{"compound": "orthorhombic TaMgO₃", "space_group": "Pnma", "method": "ML-hybrid DFT (HSE06)", "ion-clamped dielectric constant": 5.6}
{"compound": "NbV2O6", "space_group": "P1", "method": "ML-hybrid DFT (HSE06)", "ion-clamped dielectric constant": 5.2}